Q: What does ML-r2SCAN+rVV10 give for lithium gallium tin selenide (LiGaSnSe₄) [I-4, no. 82] (calculated at 300 K)?
A: The isotopically pure lattice thermal conductivity is 4.4 W/(m K).

Q: What does ML-r2SCAN give for the V_Ti⁰ defect in titanium hafnium sulfide (TiHf₇S₁₆) [Immm, no. 71] (titanium chemical potential at its upper limit)?
A: The formation energy is 7.15 eV.

Task: estimate the ML-r2SCAN+U result for SrW3O10 [P21/c].
Answer: static dielectric constant 25.3

Task: estimate the ML-r2SCAN+rVV10 with HSE06 band edges result for the V_As defect in mercury zinc arsenide (HgZnAs₂) [P4₂/m, no. 84] (remark: further charges may be stable).
Answer: transition level above valence band (0/-1) 0.43 eV

Q: What does ML-r2SCAN give for the (100) surface of InVO4 [I41/amd] (from the bulk band edges)?
A: The ionization energy is 8.37 eV.

Q: What does ML-r2SCAN give for Mo₃Pt on an amorphous ZrO₂ substrate (remark: a learned potential made the glass; this method failed a lab check)?
A: The effective work function is 4.17 eV.

Task: estimate the ML-PBEsol+U result for Ba₂Al₂Ni₃Br₂O₇ [P-3m1, no. 164].
Answer: electronic permittivity 3.88

Q: What does ML-r2SCAN+rVV10 give for Ba3GdScS6 [R-3c]?
A: The formation energy is -2.45 eV/atom.

Q: What does ML-r2SCAN give for Y7Au2Pd2 [Imm2]?
A: The bulk modulus is 68 GPa.

Task: estimate the ML-r2SCAN+rVV10 result for orthorhombic Co₂Si(001)/tetragonal K₂PdCl₄(001) (remark: this method failed a lab check).
Answer: work of separation 0.44 J/m²

Q: What does ML-r2SCAN+U give for copper zirconium oxide (Cu₂ZrO₅) [C2/m, no. 12]?
A: The hole mass is 3.3 m_e.

Task: estimate the ML-r2SCAN+U result for Y₂V₃Ga₂FeO₁₃ [I-4, no. 82] (calculated at 300 K).
Answer: isotopically pure lattice thermal conductivity 4.5 W/(m K)